Estimates from a network trained on simulations for materials that may not exist (not simulated directly):

largely disordered Zr$_{3}$Ti/amorphous HfO$_{2}$ interface, with 2 interfacial O atoms per nm² by ML-r2SCAN (remark: a learned potential made the glass) -> unrelaxed work of separation 4.0 J/m²
Nb3Sb on CdS(000-1) by ML-r2SCAN -> interface energy 0.2 J/m²
Cd1 Li2 O4 Si1(120) surface in Pmn2$_{1}$, no. 31, from the bulk band edges by ML-r2SCAN -> ionization potential 6.2 eV
Ta in I4/mmm, no. 139, isolated Se solute atom by ML-r2SCAN -> heat of solution from its element -0.1 eV